Compound, Space group, Theory, Elastic stiffness C66 [GPa]
CuGaCs4Se8, "P-42m, #111", ML-r²SCAN, 10.3
BaFeCoSi2, I-4m2, ML-r²SCAN, 59.4
ordered SrAlAgTe1.5Se3.5, "I2_12_12_1, #24", ML-r²SCAN, 16.2
Ti7AgGe3Rh, "Pmm2, #25", ML-r²SCAN, 87.4
BaThO3, Pnma, ML-r²SCAN, 52.0
ZrH7CuN9, C2/m, ML-r2SCAN+rVV10, 10.7
Al18Zn2CoPt15Rh4, "Cmmm, #65", ML-r²SCAN, 76.0
K2Ag2CN3, "I-42d, #122", ML-r²SCAN, 15.1
Bi4Sn3O12, "P1, #1", ML-r²SCAN, 56.7
Ba6CaMg10Zn5Ni6, "I-42m, #121", ML-r²SCAN, 17.8
TiNi2Pt, "Ama2, #40", ML-r²SCAN, 92.9
CaSc4S7, "P2/m, #10", ML-r²SCAN, 41.1
LaPd2Al4, "P4_2/mnm, #136", ML-r²SCAN, 46.7
SrNiIrO6, "C2, #5", ML-r2SCAN+U, 53.2
Ba2CaZn3Sn6F24, "P-1, #2", ML-r2SCAN+U, 17.1
CaTa2VO6, "Pm, #6", ML-r²SCAN, 94.6